| formula | space group | case | theory | remark | result |
|---|---|---|---|---|---|
| C7H6ClN5Zn | P21/c | - | ML-r2SCAN+rVV10 | - | hole mass 10 mₑ |
| Li4Ga2S5 | P21/c | (100) surface | ML-r2SCAN+rVV10 | - | surface energy per unit area 0.4 J/m^2 |
| NiPo (001) surface | P4/nmm, no. 129 | - | ML-r²SCAN | - | work function 4.2 eV |
| MgGa2SiAs4 | P1, no. 1 | - | ML-r2SCANh | - | static relative permittivity 12 |
| Li2B3ON3 | Pm, no. 6 | - | ML-HSE | - | predicted VBM–CBM gap 4.5 eV |
| Cs5Tl2SbAs2 | P3m1, no. 156 | - | ML-r2SCAN+rVV10, quasi-harmonic to first order | - | mean linear thermal expansion coefficient at 300 K from r2SCAN 26 ×10⁻⁶ K⁻¹ |
| orthorhombic Sr3Sn2O7 (100)/cubic gallium arsenide (110) junction | - | - | ML-r2SCAN+rVV10 | this method failed a lab check | work of interfacial separation 0.5 J/m^2 |
| tin (100) on rock salt-type lithium chloride (001) | - | - | ML-r2SCAN+rVV10 with HSE06 band edges | - | φBn 4.0 eV |